Approximate values from a learned model for known or invented materials (not calculations)

When double perovskite Ca2FeO6Sb (100) is calculated with ML-r2SCAN+U, the surface energy per unit area is 1.4 J m⁻².